Machine-learning estimates, not calculations

Calculations on I4/mmm Rb2HgO2(001) on R-3 NaBiO3(0001) with ML-r2SCAN+rVV10 yield a W_sep of 0.56 J/m².
Calculations on Ba2PdF6(100) with a SiC(100) [F-43m] overlayer with ML-r2SCAN+rVV10 yield a W_sep of 3.54 J/m².
Calculations on AlB2(0001) with a Zn(0001) overlayer with ML-r2SCAN+rVV10 yield a W_sep of 1.42 J/m².
With ML-r2SCAN+rVV10, we obtain for SrMg2Bi2(0001) with a cubic C(111) overlayer a W_sep of 0.41 J/m².
With ML-r2SCAN+rVV10, we obtain for K3Bi(0001) with a cubic La(100) overlayer (remark: this method failed a lab check: work of separation) a W_sep of 0.53 J/m².
Calculations on W2B(101) with a LaMg3(111) overlayer with ML-r2SCAN+rVV10 yield a W_sep of 3.08 J/m².
Calculations on PbBr2(101) with a Ni(111) overlayer with ML-r2SCAN+rVV10 (remark: this method failed a lab check: work of separation) yield a W_sep of 0.89 J/m².
Calculations on ZnGeAs2(100) with a rhombohedral MoS2(0001) overlayer with ML-r2SCAN+rVV10 yield a W_sep of 0.22 J/m².
With ML-r2SCAN+rVV10, we obtain for Pm-3m TiRu(110) on Pnma LaLuO3(111) (remark: this method failed a lab check: work of separation) a W_sep of 1.85 J/m².
With ML-r2SCAN+rVV10, we obtain for Pnma NiGe(001) on P63/mmc Ti(0001) a W_sep of 3.84 J/m².
With ML-r2SCAN+rVV10, we obtain for Pm-3m HoTl(111) on P6/mmm TaB2(0001) a W_sep of 3.53 J/m².
Calculations on NiB(110) with a Mo3Ga(110) overlayer with ML-r2SCAN+rVV10 yield a W_sep of 5.77 J/m².
With ML-r2SCAN+rVV10, we obtain for Ta5Si3(110) with a TiRe(110) overlayer a W_sep of 5.27 J/m².
With ML-r2SCAN+rVV10, we obtain for P42/nmc ZrO2(100) on R3m GeTe(11-20) a W_sep of 0.66 J/m².
With ML-r2SCAN+rVV10, we obtain for C54-structured TiSi2(010) with a Zn(0001) overlayer (remark: this method has passed no lab check, and failed one on pairs that react) a W_sep of 2.03 J/m².
Calculations on CaMg2Bi2(0001) with an InSe(0001) [P6_3/mmc] overlayer with ML-r2SCAN+rVV10 yield a W_sep of 0.34 J/m².
Calculations on PtGe(001) with a SrHg(100) overlayer with ML-r2SCAN+rVV10 yield a W_sep of 2.06 J/m².
Calculations on Mo3Ga(100) with a MoP2(010) overlayer with ML-r2SCAN+rVV10 yield a W_sep of 3.45 J/m².
Calculations on Na2Se(111) with a Na(100) overlayer with ML-r2SCAN+rVV10 (remark: this method failed a lab check: work of separation) yield a W_sep of 0.27 J/m².
Calculations on Im-3m Mo(100) on Pnma YScO3(001) with ML-r2SCAN+rVV10 (remark: this method failed a lab check: work of separation) yield a W_sep of 2.47 J/m².
With ML-r2SCAN+rVV10, we obtain for Ba3V2O8(0001) with a Xe(111) overlayer a W_sep of 0.17 J/m².
Calculations on Sr(001) on AlN(11−20) (wurtzite structure) with ML-r2SCAN+rVV10 (remark: this method failed its lab check) yield a W_sep of 1.24 J/m².
Calculations on CaCN2(01-12) with a TiB2(0001) overlayer with ML-r2SCAN+rVV10 (remark: this method failed a lab check: work of separation) yield a W_sep of 1.78 J/m².
Calculations on BaNiO3(11-20) with a Pb(100) overlayer with ML-r2SCAN+rVV10 (remark: this method failed a lab check: work of separation) yield a W_sep of 0.99 J/m².